Surrogate-model predictions for known or invented materials (not simulated directly).

With ML-r²SCAN+rVV10 and r²SCAN, we obtain for CuLaP$_{2}$S$_{6}$ [P$\bar{3}$1c] a largest ω$_{LO}$ among the polar modes of 597 cm-1. Calculations on Sn$_{6}$Mg$_{3}$SbAs$_{6}$ [P$\bar{4}$2m] with ML-r²SCAN+rVV10 yield an imaginary part of the interband dielectric function at 2 eV of 7.7.